{"compound": "orthorhombic bismuth selenide", "space_group": "Pnma, no. 62", "system": "Hᵢ, in the growth that favours it most", "method": "ML-r2SCAN+rVV10 with HSE06 band edges", "remark": "further charges may be stable", "midgap formation energy [eV]": 0.85}
{"compound": "ML h-BN on a Cd(0001) electrode", "method": "ML-r2SCAN+rVV10 with HSE06 band edges", "remark": "this method failed a lab check", "Schottky barrier Φn [eV]": 2.42}
{"compound": "cubic Ir₃CeSi (100) surface", "space_group": "Pm-3m, no. 221", "method": "ML-RPBE", "RPBE adsorption energy of O [eV]": -0.41}
{"compound": "VNi₃–H-terminated diamond(001) interface", "method": "ML-r2SCAN with HSE06 band edges", "remark": "this method failed a lab check", "Schottky barrier Φn [eV]": 4.76}
{"compound": "orthorhombic Co₅Sr₂B₄", "space_group": "Fmmm, no. 69", "system": "(B_Co + Co_B) defect complex, charge: 0", "method": "ML-r²SCAN", "formation energy of a pair of neighbouring anti-site defects [eV]": 2.38}
{"compound": "LaAl₀.₂₅Y₀.₇₅O₃/PbSnO₃ interface on K₀.₅Ag₀.₅NbO₃(001)", "method": "an ML model of a dielectric-dependent hybrid+SOC", "remark": "this method failed a lab check", "CBO (PbSnO₃ − LaAl₀.₂₅Y₀.₇₅O₃) [eV]": -3.11}
{"compound": "Na5H29I2O24", "space_group": "P-1", "system": "F on O's site", "method": "ML-DD-RSH-CAM", "remark": "further charges may be stable", "trap level Et − Ev (0/+1) [eV]": 4.62}
{"compound": "monoclinic ordered Sc₀.₂₅Ga₀.₇₅N", "space_group": "Cm, no. 8", "method": "ML-r²SCAN", "mean κ_lat at room temperature with no phonon–isotope scattering (r2SCAN phonon BTE) [W/(m·K)]": 70}
{"compound": "tetragonal La₄PSe₃", "space_group": "I4/mmm, no. 139", "method": "ML-r2SCAN+rVV10", "bulk modulus B [GPa]": 77}
{"compound": "monoclinic HfMgLu₂S₆ (10-2) surface", "space_group": "P2₁/c, no. 14", "method": "ML-r2SCAN+rVV10", "γ_surf [J m-2]": 0.88}
{"compound": "Pnma Sr₂Si(010) covered by Fm-3m Pt(111)", "method": "ML-r2SCAN+rVV10 with HSE06 band edges", "remark": "this method failed a lab check", "Schottky barrier Φn [eV]": 0.42}
{"compound": "Ti₂Pd–Si(001) interface, with segregated Ir", "method": "ML-r²SCAN", "interfacial energy [J m-2]": -0.25}
{"compound": "monoclinic CuV₃Mg₇O₁₁", "space_group": "P2₁, no. 4", "method": "ML-HSE", "predicted energy gap [eV]": 2.33}
{"compound": "monoclinic Zn₆Ag₁₆Sn₂GePt₈", "space_group": "C2/m, no. 12", "method": "ML-r²SCAN", "formation energy [eV/atom]": -0.17}
{"compound": "amorphous Na-La-B-O-N (cation ratio Na:La:B = 77:15:8, N/(N+O) = 0.45)", "method": "ML-r2SCAN with HSE06's shift", "remark": "a learned potential made the glass; this method failed a lab check", "predicted optical band gap Eg from the Tauc plot [eV]": 2.38}
{"compound": "Rb3NaCd2F9", "space_group": "P-3m1", "method": "ML-r²SCAN", "predicted energy gap [eV]": 0.00}